Surrogate-model predictions

4H-SiC, Ti_Si substitutional defect directly beside a single C atom replacing Si; ML-HSE06; binding energy (positive if they attract) (C_Si(0) + Ti_Si(-1) → C_Si–Ti_Si(-1)): 0.26 eV
Si2N2O in Cmc21, S_O substitutional defect directly beside the Sn-on-Si substitution; surrogate HSE06; neutral complex dissociation energy: 0.54 eV
theta-Al2O3 in C2/m, Ca on Al's site next to interstitial H; ML-HSE06; binding energy at E_F = the conduction band's bottom: -0.25 eV
diamond, S substituting for C paired with interstitial F; ML-predicted HSE06; binding energy in the neutral charge state: 5.6 eV
wurtzite AlN, S_N-Ta_Al complex; surrogate HSE06; reaction energy gain for S_N(+1) + Ta_Al(0) → S_N–Ta_Al(+1): 0.6 eV
quartz-type GeO2, C_Ge substitution paired with interstitial Ge; estimated HSE06 (remark: shallow levels aren't counted); ε(+2/0) − E_V: 3.78 eV
c-In2O3, Mg on In's site next to interstitial K; ML-predicted HSE06; energy gain upon Mg_In(0) + K_i(+1) → Mg_In–K_i(+1): 0.34 eV
β-Si3N4, nearest-neighbor pair of substitutional selenium on the nitrogen sublattice and a magnesium atom occupying a silicon site; surrogate HSE06; binding energy (positive if they attract) (Mg_Si(0) + Se_N(+1) → Mg_Si–Se_N(+1)): 1.49 eV
anatase TiO2, C at a site normally held by Ti immediately neighbouring a single Mn interstitial; estimated HSE06 (remark: shallow levels aren't counted); transition level above valence band (+4/+3): 1.79 eV
zinc-blende AlAs in F-43m, Ca_Al-Ni_i pair; estimated HSE06 (remark: shallow levels aren't counted); transition level for 0/-1 relative to the VBM: 0.95 eV
zinc-blende InP in F-43m, As at an In site next to Si replacing an In atom; ML-predicted HSE06; binding energy (positive if they attract) (between neutral defects): 0.19 eV
silicon, interstitial Li with a single Cl interstitial as its nearest neighbour; ML-HSE06; neutral complex dissociation energy: 0.68 eV
low quartz (SiO2), 1NN complex of the Si vacancy with Se at a site normally held by O; ML-HSE06; pair binding energy at total charge -1: 5.95 eV
cuprite Cu2O, Zn in place of one Cu atom beside substitutional Ag on the Cu sublattice; ML-estimated HSE06; pair binding energy at total charge +1: 0.18 eV
HfO₂ (hafnia) in P2₁/c, interstitial vanadium diffusion, monoclinic, q = +2; ML-predicted HSE06; migration barrier: 3 eV
Y3Al5O12 in Ia-3d, interstitial S diffusion, garnet, charge 0; ML-estimated r2SCAN; hopping barrier for long-range diffusion: 0.85 eV